Surrogate-model predictions

[ML-HSE06] HfZrO4 [Pc], potassium on the hafnium site paired with lanthanum substituting for zirconium, an ordered alloy (remark: shallow levels aren't counted): thermodynamic charge transition level (+1/0) from the valence band = 0.65 eV
[surrogate HSE06] monoclinic HfO2, Lu on Hf's site next to Mg on Hf's site (remark: shallow levels aren't counted): transition level above valence band (-1/-3) = 1.68 eV
[ML-estimated HSE06] α-Al2O3, one La atom in place of a host Al atom paired with the Li_Al substitutional defect at nearest-neighbour distance (remark: shallow levels aren't counted): position of the +1/0 level above the VBM = 0.96 eV
[ML-predicted HSE06] α-quartz SiO2, complex of barium substituting for silicon and an extra, interstitial copper atom (remark: shallow levels aren't counted): ε(0/-1) − E_V = 2.95 eV
[estimated HSE06] zinc-blende GaAs [F-43m], complex of W substituting for Ga and a N interstitial (remark: shallow levels aren't counted): +2/+1 level, VBM-referenced = 0.52 eV
[ML-predicted HSE06] 4H-SiC, N at a C site beside Au replacing a Si atom (remark: shallow levels aren't counted): transition level above valence band (0/-1) = 1.34 eV
[ML-HSE06] monoclinic ZrO2, 1NN complex of substitutional Sn on the Zr site with the Si_Zr substitutional defect (remark: shallow levels aren't counted): 0/-2 level relative to the VBM = 4.02 eV
[surrogate HSE06] argutite (GeO2), nearest-neighbor pair of a Ta_Ge substitution and a Sb_Ge substitution (remark: shallow levels aren't counted): +2/0 thermodynamic level (from VBM) = 3.69 eV
[ML-predicted HSE06] beta-Ga2O3, Y_Ga-Cu_i pair (remark: shallow levels aren't counted): ε(+2/+1) − E_V = 1.84 eV
[ML-predicted HSE06] silicon, 1NN complex of the P-on-Si substitution with H at an interstitial site (remark: shallow levels aren't counted): +2/0 level relative to the VBM = 0.08 eV
[estimated HSE06] litharge-type SnO, Sn_O substitution next to Zr in place of one Sn atom (remark: shallow levels aren't counted): transition level above valence band (+5/+4) = 0.03 eV